ML estimates for known or invented materials (not calculations):

Crystal, Functional, Unrelaxed W_sep [J m⁻²]
monolayer α-In2Se3 (tetrahedral In down) on Al(100), ML-r²SCAN+rVV10, 0.29